Learned estimates of DFT results for possibly hypothetical materials (not first-principles results).

When In31AlN32 (Pm-3m) is calculated with ML-DFT (r2SCAN), the hole density of states mass is 4.0 m_e.